Estimates, from a fitted model

Columns: ML-estimated fundamental band gap [electron-volts]; ML-estimated thermal conductivity k [W/(m K)]; ML-estimated volume per atom [Å³]; ML-estimated bulk modulus [gigapascals]; ML-estimated enthalpy of formation [eV/at.]
LiAl0.1In0.9Te2: 1.86 2.5 31.7 28.1 -0.70
As2W2O7: 2.71 2.5 14.45 44.6 -1.72
Cd0.95Cu0.05Br2: 3.64 1.2 28.9 20.5 -1.03
LiZnSe3Bi: 1.06 0.73 23.9 37.6 -0.73
Ni6S5Br2: 0.88 6.8 16.89 55 -0.53
KInO2: 3.81 5.9 14.34 98 -1.87
PdSeO: 1.08 8 16.62 56 -0.46
NaPO2: 5.66 3.1 13.83 35.8 -2.23